Estimated by a model fitted to DFT

ML-predicted HSE gives a carbon atom occupying an oxygen lattice site complexed with interstitial lithium (C_O–Li_i) in theta-Al2O3 (C2/m) (remark: shallow levels aren't counted) a transition level below conduction band (+5/+4) of 5.75 eV.

surrogate HSE gives Se on O's site next to interstitial Li in monoclinic HfO2 (P21/c) a binding energy (positive if they attract) (between neutral defects) of 0.29 eV.

ML-r²SCAN predicts that phosphorus interstitial migration in 3C-CSi (F-43m) (-1 charge state) has a migration barrier of 1.7 eV.